Estimated by a model fitted to DFT

estimated HSE06 gives Nb replacing Hf next to As replacing O in monoclinic HfO2 (remark: shallow levels aren't counted) an E_c − ε(4+/2+) of 3.82 eV.
ML-estimated HSE06 gives W replacing Ga next to S replacing N in GaN a binding energy (energy cost of separating the pair) for neutral pair from neutral constituents of 0.49 eV.